At the ML-r²SCAN level, Ti2NiPtGe2 (space group Pm) shows an electron effective mass of 1.17 m0. At the ML-r²SCAN level, TlNbB2O6 (space group Pna21) shows an electron effective mass of 1.81 m0. According to ML-r2SCAN+rVV10, K2AgCl3 (space group Pmc21) has an electron effective mass of 0.50 m0. At the ML-r2SCAN+rVV10, without spin-orbit coupling, over all directions level, SrCdSe2 (space group P-4m2) shows an electron effective mass of 0.227 m0. At the ML-r2SCAN+U level, VNb2O6 (space group P42/n) shows an electron effective mass of 2.36 m0. According to ML-r2SCAN+rVV10, FeIn2Se4 (space group C2) has an electron effective mass of 0.90 m0. At the ML-r2SCAN+rVV10 level, NaErTe2 (space group I41/amd) shows an electron effective mass of 0.39 m0. According to ML-r²SCAN, Ca7CoZr12O32 (space group Cm) has an electron effective mass of 5.3 m0. According to ML-r²SCAN, Rb2GeW3O12 (space group C2) has an electron effective mass of 3.2 m0. At the ML-r2SCAN+U level, Mg8O13F3 (space group Pm) shows an electron effective mass of 6.1 m0. According to ML-r2SCAN+U, Ba4NiO6 (space group R-3c) has an electron effective mass of 4.4 m0. According to ML-r²SCAN, NaAsH4 (space group F-43m) has an electron effective mass of 0.55 m0.